C8H10Cl2MnN4Ga2 (space group C2/c), (11-2) surface, from the bulk band edges by ML-HSE06 → ionization potential 6.76 eV
TaW₃ (space group P4/mmm) by ML-PBEsol → bulk modulus 292 GPa
trigonal Si₃N₄(10-10) on a Rb₂S(110) substrate by ML-r2SCAN+rVV10 with HSE06 band edges → valence offset (film less substrate) -0.62 eV
a-Si₀.₇₃K₀.₁₅Y₀.₁₂O₀.₇₅₃N₀.₆₄₁ by ML-r2SCAN+rVV10 (remark: a learned potential made the glass) → density 3.06 g/cm³
K2BeF4 (space group Cmcm) by ML-HSE06, on the structure from r2SCAN → electronic permittivity in HSE06 1.86
C₁₂H₁₄ClNO₂S (space group P-1) by ML-r2SCAN+rVV10 → hole mass 11.0 m_e
Hg6Ta2O11 (space group R3) by ML-r2SCAN → static permittivity 22.9
Na₈AuAl₁₁ (space group R-3c), temperature: 300 by ML-r2SCAN → mean lattice thermal conductivity with one isotope of each element at 300 K by the Boltzmann equation in r2SCAN 1.02 W/(m K)
CuAu(101) on MgAl₂O₄(001) by ML-r2SCAN+rVV10 (remark: this method failed a lab check) → work of separation 0.72 J/m²
Cs2SnS3 (space group P-1), (110) surface by ML-r2SCAN → surface energy 0.14 J/m²
largely disordered Zr3Rh on amorphous ZrO2 by ML-r2SCAN (remark: a learned potential made the glass) → unrelaxed work of separation 4.33 J/m²
K₂HgS₂ (space group Ibam) by ML-HSE06 → estimated band gap 2.82 eV
TcTiO₄ (space group P2₁/c) by ML-r2SCAN+U → bulk modulus 240 GPa
YScPtCu (space group Amm2) by ML-r2SCAN → bulk modulus 98 GPa
SrMgF₄ (space group Cmc2₁), Fᵢ center by ML-r2SCAN with HSE06 band edges (remark: further charges may be stable) → transition level above valence band (0/-1) 2.46 eV
Al₆Zn₂GaAg (space group P4mm) by ML-r2SCAN → plasma frequency 8.08 eV
MgRh₃Zn₄ (space group I4/mmm), (001) facet by ML-r2SCAN → work function 3.71 eV
Zr₂NbP₂Pd (space group P2₁3) by ML-r2SCAN → energy of formation -1.12 eV per atom
a-Ge₁₄Si₃₅Se₅₁ by ML-r2SCAN+rVV10 (remark: a learned potential made the glass) → Young's modulus 27.9 GPa
Ba₂B₂O₅ (space group P2₁/c), Ba vacancy diffusion, ion charge: 2, path: the easiest by ML-r2SCAN on a learned potential's paths → migration barrier 0.95 eV
PbTiO₃/K₀.₅Ag₀.₅Ta₀.₇₅Sb₀.₂₅O₃ heterojunction, strained to GdScO₃ (001) by an ML model of a dielectric-dependent hybrid with spin–orbit coupling (remark: this method failed a lab check) → electron barrier from the first layer into the second 0.36 eV
Si₃Ge₃B₂P₁₀ (space group Cm) by ML-r2SCAN+rVV10 → energy of formation -0.14 eV per atom
MnPt2Cu (space group I4/mmm) by ML-r2SCAN, quasi-harmonic to first order → mean linear thermal expansion at 300 K by r2SCAN 11.2 10⁻⁶/K
ordered Zr₀.₅Ti₀.₅Te (space group P-6m2), v_Zr× center, Zr-rich by ML-r2SCAN → defect formation energy 1.95 eV
two-layer TiSe (bulk space group 194) by ML-r2SCAN+rVV10 (remark: this method failed a lab check) → work of separation 0.436 J/m²
Ba₂NaScO₄ (space group P4/mmm) by ML-r2SCAN+rVV10 → shear modulus 41.5 GPa
Mg₃Pd₃Ga (space group R-3m) by ML-r2SCAN → mean linear thermal expansion at 300 K 15.1 ppm/K
FrNaS (space group P4/nmm) by ML-r2SCAN+rVV10 → hole mass 1.90 m_e
Ag₂CdSiTe₃Se (space group Cm), (010) facet by ML-RPBE → adsorption energy of H by RPBE 0.85 eV
RbLuCdTe₃ (space group Cmcm), (112) facet by ML-r2SCAN+rVV10 → surface energy 0.41 J/m²
HfTaRu2 (space group Fm-3m), (110) surface by an ML model of the study of adsorption in HSE06+D4 (starting from r2SCAN's structures) → adsorption energy of H by HSE06+D4 -1.15 eV
Mg₃TeSe₂ (space group Cc), S_Te center by ML-HSE06 (remark: further charges may be stable) → transition level above valence band (0/-1) 3.58 eV